Output of a DFT surrogate (not simulated directly)

At the ML-r²SCAN+rVV10 level, Ga-Ge-Se glass (28 at.% Ge and 7 at.% Se, balance Ga) (remark: a learned potential made the glass) shows a Young's modulus of 76 GPa. At the ML-r2SCAN level, IrGe on ZnSe(001) shows an interface energy of 1.3 J/m². At the ML-HSE06 with spin–orbit coupling level, the junction between GaAs₀.₄₃₇₅Sb₀.₅₆₂₅ and In₀.₆₂₅Al₀.₁₂₅Ga₀.₂₅As₀.₀₆₂₅P₀.₉₃₇₅ on a (001) InAs₀.₈₇₅P₀.₁₂₅ substrate (remark: this method failed a lab check) shows a hole barrier from the first layer into the second of 0.6 eV. At the ML-r2SCAN level, Rb3CaH5 (space group I4/mcm) shows a hole mass of 1.3 m_e. At the ML-r2SCAN level, Sr18FeTi6Si2O36 (space group Fmmm) shows a bulk modulus of 133 GPa. At the ML-r²SCAN with HSE06's shift level, Ta-Bi-Ti-O glass (cation ratio Ta:Bi:Ti = 51:35:14) (remark: a learned potential made the glass; this method failed a lab check) shows an estimated Tauc gap of 4.1 eV. At the ML-HSE06 level, Sr₃Hf₂Cu₃S₃F₁₁ (0 0 1) (space group P1̄) (from the bulk band edges) shows an ionization energy of 5.7 eV. According to ML-r2SCAN, a neutral K vacancy in Cs₃KNa₈(BO₃)₄ (space group Pmm2) (K-rich) has a formation energy of 3.4 eV. At the ML-r²SCAN+rVV10 level, OsTe₂ (space group P2₁/c) (remark: without LO-TO splitting) shows a highest zone-center phonon of 228 cm⁻¹. According to ML-r2SCAN, La₄Sn₂Bi (1 0 1) (space group I4̄2d) has an adsorption energy of H by r2SCAN of -1.0 eV. At the ML-RPBE level, Ba₆PdBi₂ (101̄1) (space group P6̄2m) shows an adsorption energy of COOH by RPBE of -1.8 eV. According to ML-r2SCAN, Hf₇N₈ (space group P1̄) has a bulk modulus of 250 GPa. At the ML-r²SCAN+rVV10 with HSE06 band edges level, the B2 ThTe (110)/orthorhombic ScAlO₃ (100) contact (remark: this method failed a lab check) shows an electron barrier of 1.6 eV. According to ML-r²SCAN with HSE06 band edges, AlN (0001̄) covered by AuGa₂ (remark: this method failed a lab check) has an electron barrier of 2.7 eV. At the ML-HSE06 with spin–orbit coupling level, the junction between In₀.₉₃₇₅Ga₀.₀₆₂₅As and InSb on a (001) GaAs₀.₅Sb₀.₅ substrate (remark: this method failed a lab check) shows a hole barrier from the first layer into the second of -1.0 eV. According to ML-PBEsol, the (101) surface of TiSi2 (space group Cmcm) has a surface energy of 1.9 J/m². According to ML-r²SCAN+rVV10, amorphous Zr57Sn43 oxide (remark: a learned potential made the glass) has a Young's modulus of 132 GPa. At the ML-r2SCAN level, MgCo₆Bi₂P₂ (space group Amm2) shows a plasma frequency of 2.0 eV. At the ML-r²SCAN+rVV10 with HSE06 band edges level, Pd (111)/InTaO₄ (1̄11) shows an electron barrier of 2.5 eV. According to an ML model of the study of adsorption in HSE06 (starting from r²SCAN's structures), Cs₆Ca₇Te₃O₂₀ (1 1 0) (space group Pmn2₁) has an adsorption energy of OH by HSE06 of 0.5 eV. At the ML-r²SCAN with HSE06's shift level, amorphous Sb68Ni32 oxynitride with 34% N (remark: a learned potential made the glass; this method failed a lab check) shows an estimated Tauc gap of 2.7 eV. At the ML-r²SCAN with HSE06 band edges level, O-site Cl in ZnGeO₃ (space group R3̄) (in the growth that favours it most) (remark: further charges may be stable) shows a formation energy with Fermi level in mid gap of 1.6 eV. According to ML-HSE06, CaAlGaS₄ (space group Pbcm) has an estimated band gap of 3.8 eV. At the ML-r²SCAN, quasi-harmonic to first order level, Ti₆RhN₄ (space group I4/mmm) shows a mean linear thermal expansion at 300 K by r2SCAN of 7 10⁻⁶/K. At the ML-r²SCAN+rVV10 with HSE06 band edges level, K on Bi's site in K3BiSe4 (space group Pnma) (remark: further charges may be stable) shows a transition level above valence band (+1/0) of 0.7 eV. According to ML-r2SCAN, BaRhPdAuPb (0 0 1) (space group P4/nmm) has a surface energy of 0.8 J/m². According to ML-r²SCAN+rVV10, FrCsSc2Te4 (space group I422) has an electron effective mass of 1.0 electron masses. According to ML-r²SCAN, quasi-harmonic to first order, Rb₂Pt₂Ge (space group R3̄m) has a mean linear thermal expansion at 300 K by r2SCAN of 21 10⁻⁶/K. At the ML-HSE06 level, ZnSrCoF₆ (space group P3̄1c) shows an electronic permittivity of 2.1. At the ML-HSE06 level, a neutral O vacancy in Ca₂GdNbO₆ (space group Pc) (O-rich) shows a formation energy of 6.5 eV. According to ML-r2SCAN, Sc₂AgAl₈ (space group P4/mmm) has a bulk modulus of 91 GPa. According to ML-r²SCAN+rVV10, amorphous Hf70Y20Mg10 oxide (remark: a learned potential made the glass) has a Young's modulus of 141 GPa.